Surrogate-model predictions

TaN(10-10) (P-62m) with a cubic Fe(110) overlayer | ML-estimated r2SCAN+rVV10 | work of separation: 4.12 J/m²
tetragonal TiGa3(001) with a fcc Cu(100) overlayer | ML-estimated r2SCAN+rVV10 | work of separation: 3.02 J/m²
Cu3Au-type NbIr3(111) with a tetragonal Mo5Si3(101) overlayer | ML-estimated r2SCAN+rVV10 | work of separation: 4.91 J/m²
tetragonal SnO(001) with a cubic Si(100) overlayer | ML-estimated r2SCAN+rVV10 | work of separation: 1.48 J/m²
cubic CuBr(111)A with a hexagonal Co(10-10) overlayer | ML-estimated r2SCAN+rVV10 (remark: this method failed a lab check: work of separation) | work of separation: 1.34 J/m²
C54 RuAl2(001) with a B2 PrHg(111) overlayer | ML-estimated r2SCAN+rVV10 (remark: this method failed a lab check: work of separation) | work of separation: 2.34 J/m²
Fm-3m Au(100) on P4/mbm Mo3B2(201) | ML-estimated r2SCAN+rVV10 | work of separation: 3.16 J/m²
orthorhombic AlInN2(010) [wurtzite (10-10)] with an orthorhombic ZnGeN2(100) overlayer | ML-estimated r2SCAN+rVV10 | work of separation: 3.61 J/m²